Surrogate-model predictions

When a B atom occupying a C lattice site paired with a Sn atom occupying a C lattice site in 4H-carborundum is calculated with ML-HSE (remark: shallow levels aren't counted), the ε(0/1-) − Ev is 1.56 eV.